hexagonal Nb3Te4(10-10)/skutterudite CoSb3(110) interface
functional: ML-r2SCAN+rVV10 with HSE06 band edges
remark: this method failed a lab check
n-SBH: 0.7 eV

cubic Ir(100)/orthorhombic YAlO3(001) interface
functional: ML-r2SCAN+rVV10 with HSE06 band edges
remark: this method failed a lab check
n-SBH: 4.0 eV